Machine-learning estimates, not calculations

Q: What does ML-estimated DFT (r2SCAN) give for diffusion of interstitial Pt in BeO (beryllium oxide) (space group P63mc) (wurtzite, +2 charge state)?
A: The migration barrier is 1.65 eV.

Task: estimate the ML-hybrid DFT (HSE06) result for diffusion of interstitial N in Ga2O3 (gallium oxide) (space group C2/m) (β-phase, +5 charge state).
Answer: migration barrier 1.66 eV

Q: What does surrogate DFT (r2SCAN) give for Ta migration by the interstitial mechanism in Y3Al5O12 (space group Ia-3d) (garnet, charge +5)?
A: The migration barrier is 1.79 eV.

Task: estimate the surrogate hybrid DFT (HSE06) result for Mn migration by the interstitial mechanism in GaP (space group F-43m) (zinc-blende, charge 0).
Answer: migration barrier 0.53 eV

Q: What does ML-predicted DFT (r2SCAN) give for Mn migration by the interstitial mechanism in MgO (space group Fm-3m) (rock-salt, charge 0)?
A: The migration barrier is 0.24 eV.

Task: estimate the surrogate DFT (r2SCAN) result for diffusion of C-site Bi via C vacancies in SiC (space group P63mc) (4H, +1 charge state).
Answer: migration barrier 6.15 eV

Task: estimate the estimated DFT (r2SCAN) result for diffusion of interstitial Bi in ZnS (zinc sulfide) (space group F-43m) (zinc-blende, +1 charge state).
Answer: migration barrier 0.83 eV

Task: estimate the ML-estimated hybrid DFT (HSE06) result for O migration by the interstitial mechanism in AlN (space group P63mc) (wurtzite, charge +2).
Answer: migration barrier 2.44 eV

Task: estimate the ML-predicted hybrid DFT (HSE06) result for diffusion of Y-site Nb via Y vacancies in YOF (space group R-3m) (rhombohedral, -2 charge state).
Answer: migration barrier 3.23 eV

Task: estimate the ML-DFT (r2SCAN) result for diffusion of interstitial P in La2O3 (lanthanum oxide) (space group P-3m1) (hexagonal, +1 charge state).
Answer: migration barrier 1.16 eV

Task: estimate the estimated DFT (r2SCAN) result for diffusion of interstitial Hf in ordered In0.5Ga0.5As (space group P-4m2) (ordered zinc-blende, +2 charge state).
Answer: migration barrier 1.15 eV

Q: What does ML-estimated DFT (r2SCAN) give for Fe migration by the interstitial mechanism in Al2O3 (space group R-3c) (corundum, charge +4)?
A: The migration barrier is 4.2 eV.

Q: What does ML-DFT (r2SCAN) give for diffusion of Cd-site Si via Cd vacancies in CdTe (cadmium telluride) (-2 charge state)?
A: The migration barrier is 1.51 eV.

Q: What does surrogate DFT (r2SCAN) give for diffusion of Au-site Cl via Au vacancies in Au?
A: The migration barrier is 0.38 eV.

Q: What does ML-DFT (r2SCAN) give for Mn migration by the interstitial mechanism in BAs (space group F-43m) (zinc-blende, charge +1)?
A: The migration barrier is 1.85 eV.

Q: What does ML-estimated hybrid DFT (HSE06) give for diffusion of interstitial Cd in Cu2O (copper oxide) (space group Pn-3m) (cuprite, neutral)?
A: The migration barrier is 0.52 eV.